ML-r2SCAN with HSE06's shift gives amorphous Al38Hf25Fe24Si13 oxide (remark: a learned potential made the glass; this method failed a lab check) an estimated E_g (Tauc) of 4.5 eV.
ML-DFT-r2SCAN predicts that the (30-32) Zr6CoGe2 surface in #189 has an E_ad of H using r²SCAN of -1.4 eV.
ML-DFT-r2SCAN gives the V3Si/AlSb (001) interface an interfacial energy of 1.2 J/m^2.
ML-r2SCAN+rVV10 predicts that Al14In5Ga21Sb40 in F-43m has a m_h* of 0.4 m₀.